Estimated by a model fitted to DFT

monoclinic HfO2 (P21/c), Nb on Hf's site next to interstitial Li
functional: ML-estimated HSE06
binding energy (positive if they attract) (Nb_Hf(-1) + Li_i(-1) → Nb_Hf–Li_i(-2)): 0.12 eV

c-Si, vanadium interstitial next to silver on a lattice site
functional: ML-HSE06
binding energy (positive if they attract) (Fermi level at the valence band's top): 0.9 eV